Machine-learning estimates, not calculations

crystal	symmetry	case	functional	migration barrier [eV]
ZnTe	F-43m	Al migration by the interstitial mechanism, zinc-blende, charge +1	estimated HSE06	1.01
GaAs	F-43m	O migration by the vacancy mechanism, zinc-blende, on As's site, paired with a vacancy of As, charge 0	ML-predicted HSE06	2.56
CSi	No. 216	Sc(i) diffusion, 3C, q = +1	ML-predicted r2SCAN	2.01
ZnO	P63mc	Re migration by the interstitial mechanism, wurtzite, charge +1	ML-r2SCAN	1.66
O2Si	No. 154	Pd(i) diffusion, α-quartz, q = +2	surrogate r2SCAN	0.51
BN	P63/mmc	Pd migration by the interstitial mechanism, hexagonal, charge +2	ML-predicted r2SCAN	0.42
Al2O3	No. 167	diffusion of aluminum-site rhenium via aluminum vacancies, corundum, q = +1	ML-HSE06	3.12
Ga2O3	No. 12	diffusion of oxygen-site phosphorus via oxygen vacancies, β-phase, q = -1	ML-estimated r2SCAN	3.64
Se2W	No. 194	Zr(i) diffusion, bulk 2H, q = 0	ML-estimated r2SCAN	1.7
ZrO2	P42/nmc	Se migration by the interstitial mechanism, tetragonal, charge +2	ML-r2SCAN	1.44
AlAs	-	P(i) diffusion, q = +1	ML-estimated r2SCAN	0.91
GaN	-	Re(i) diffusion, q = +1	estimated r2SCAN	1.57
O3Sc2	No. 206	Zr(i) diffusion, bixbyite, q = 0	ML-r2SCAN	1.86
CdTe	-	Re(i) diffusion, q = +2	ML-r2SCAN	0.95
SnO2	P42/mnm	Zr migration by the interstitial mechanism, rutile, charge +2	ML-predicted r2SCAN	1.45
S2W	No. 194	Cr(i) diffusion, bulk 2H, q = 0	ML-estimated r2SCAN	1.07